Surrogate-model predictions

Formula; System; Functional; Result
bixbyite scandium(III) oxide; boron interstitial migration, charge state -1; surrogate HSE06; migration barrier 2.05 eV
diamond (carbon); zinc at a substitutional site next to magnesium at a substitutional site; ML-HSE06; complex binding energy (positive means attraction) for Mg_C (q = 0) + Zn_C (q = -1) -> (Mg_C–Zn_C) (q = -1) 5.71 eV